Estimated by a model fitted to DFT

With surrogate HSE06, we obtain for Al on Hf's site next to K on Hf's site in HfO2 (Pca21) (remark: shallow levels aren't counted) a transition level above valence band (-2/-4) of 2.3 eV.